crystal & theory & interface dipole potential step ΔV [eV] \\
\hline
Pnma Sr3SiO(100) on I-42d AgInTe2(110) & ML-r2SCAN+rVV10 & -2.55 \\
P$\bar{3}$1m Ta$_2$N(10$\bar{1}$0)/Fm$\bar{3}$m BaO(100) interface & ML-r2SCAN+rVV10 & 3.33 \\
Pnnm CuSe$_2$(010)/Pnma SnSe(100) interface & ML-r2SCAN+rVV10 & 0.57 \\
Fm-3m Al(111) on F-43m AlAs(110) & ML-r2SCAN+rVV10 & -0.46 \\
C2/m AlNbO$_4$(20$\bar{1}$)/I$\bar{4}$ Cu$_2$ZnSnS$_4$(001) interface, fit 3 & ML-r2SCAN+rVV10 & -0.40 \\
Pnma TaVO$_5$(100)/P$\bar{6}$m2 InSe(0001) interface & ML-r2SCAN+rVV10 & 0.42 \\
P21/m HfSe3(001) on Cm B4C(010) & ML-r2SCAN+rVV10 & 0.58 \\
Fm-3m Mg2Ge(110) on P-421m BaTe3(001), fit 3 & ML-r2SCAN+rVV10 & -0.91 \\